ML estimates for possibly hypothetical materials:

Crystal & Space group & Case & Method & Remark & Result \\
\hline
KTa0.75Nb0.25O3/BaSn0.5Ti0.5O3 on KSbO3(001) & - & - & an ML model of a dielectric-dependent hybrid + SOC & this method failed a lab check & hole barrier from the first layer into the second 0.1 eV \\
Y2KAsTe2 & P-3m1, no. 164 & at 300 kelvin & ML-r²SCAN & - & isotopically pure lattice thermal conductivity 4 W/(m K) \\
Cr3Ti2Si & P6_3/mmc, no. 194 & - & ML-r²SCAN, quasi-harmonic to first order & - & mean linear thermal expansion at 300 K by r2SCAN 7 10⁻⁶/K \\
non-crystalline 64.7ZnO·15Ga2O3·15.6SiO2·4.8In2O3 & - & - & ML-r²SCAN & a learned potential made the glass & static dielectric constant 11 \\
Ga25Rh4Zr11 & P-3m1, no. 164 & - & ML-r²SCAN & - & shear modulus 72 GPa \\
Rb2Sr2ZrSb2Te2 & C2/c & - & ML-r²SCAN & - & formation energy -1.2 eV per atom \\
amorphous Al6Se7S87 & - & - & an ML model of a learned potential & - & density 2.1 g/cm³ \\
Fe24Al2Mn & R-3m, no. 166 & - & ML-r²SCAN & - & shear modulus 67 GPa \\
PaKCl4F2 & P-3, no. 147 & - & ML-r²SCAN+rVV10 & - & hole mass 5 m_e \\
Ni4Sc6Ca9O23 & Cc, no. 9 & - & ML-r²SCAN+U & - & bulk modulus 139 GPa \\
Ho2GaAs & P4/mmm & - & ML-r²SCAN & - & plasma frequency 4.1 eV \\
Sn2La4Br3 & P-3m1, no. 164 & - & ML-r²SCAN+rVV10 & - & formation energy -1.6 eV per atom \\
Pd(111) on AlN(10−10) (wurtzite structure) & - & - & ML-r²SCAN+rVV10 with HSE06 band edges & - & electron barrier 3.6 eV \\
La14Na2Si7Te8 & R-3m, no. 166 & - & ML-r²SCAN & - & predicted band gap 0.0 eV \\
Zr3La2Ba2 & I2_13, no. 199 & - & ML-r²SCAN+rVV10 & - & shear modulus 14 GPa \\
C4H12BN & P-1, no. 2 & - & ML-r²SCAN+rVV10 & - & bulk modulus 10 GPa \\
P42/mnm MgF2(110) on P42/mnm RuO2(110), fit 2 & - & - & ML-r²SCAN+rVV10 & this method failed a lab check & work of separation 1.1 J/m² \\
Ni5Ca6(0 0 1) & P2_1/m, no. 11 & - & an ML model of the study of adsorption in HSE06+D4 (starting from r²SCAN's structures) & - & adsorption energy of OH by HSE06+D4 -2.2 eV \\
HfW2 on SiGe(110) & - & - & ML-r²SCAN & - & interface energy 0.4 J/m² \\
Na4RuP4H2 & P4/mnc & - & ML-r²SCAN & - & predicted band gap 0.0 eV \\
Sn5Li2S9 & C222, no. 21 & - & ML-DD-r²SCANH with spin-orbit coupling & - & predicted band gap 1.7 eV \\
TiGdSbO6 & P4_2nm, no. 102 & - & ML-r²SCAN, quasi-harmonic to first order & - & mean linear thermal expansion at 300 K by r2SCAN 5 10⁻⁶/K \\
non-crystalline 59.5Al2O3·27.6SiO2·12.9Ta2O5 & - & - & ML-r²SCAN & a learned potential made the glass & formation energy -3.1 eV/atom \\
BaGeF6(10-10) (R-3m)/SrMoO4(001) (I4_1/a) & - & - & ML-r²SCAN+rVV10 & this method failed a lab check & work of separation 0.6 J/m² \\
BiAlLa4Te2(1 1 2) & P4/mmm, no. 123 & - & ML-GGA-PBEsol & - & work function 3.2 eV \\
RuAl2(001) (Fddd)/ScAl3C3(0001) (P6_3/mmc) & - & - & ML-r²SCAN+rVV10 & this method failed a lab check & work of separation 2.0 J/m² \\
Tl2(OH)I & P21/m & - & ML-r²SCAN+rVV10 & - & predicted band gap 2.2 eV \\
SnPd(10-11) & P6_3/mmc, no. 194 & - & ML-r²SCAN & - & work function 4.5 eV \\
Pb9Ir14In4Ca6Sr2(0 0 1) & Cm, no. 8 & - & ML-r²SCAN+rVV10 & - & work function 3.4 eV \\
AlN(0001)A (P6_3mc) on a MoSe2(0001) (P6_3/mmc) substrate & - & - & ML-r²SCAN+rVV10 with HSE06 band edges & - & valence offset (film less substrate) -0.9 eV \\
Co2La2Ge2N(0 0 1) & C2/m, no. 12 & - & ML-r²SCAN & - & work function 2.6 eV \\
ScZr2InB & P4/mmm & - & ML-r²SCAN & - & predicted band gap 0.0 eV \\